compound, symmetry, theory, remark, result
Ag2Hg3Ga2S2O6, P-1, ML-HSEsol, without LO-TO splitting, maximum zone-center phonon frequency (no LO-TO splitting) 887 cm-1
Os(0001) on SiO2(0001) (quartz type), -, ML-r2SCAN+rVV10 with HSE06 band edges, -, Schottky barrier Φn 3.2 eV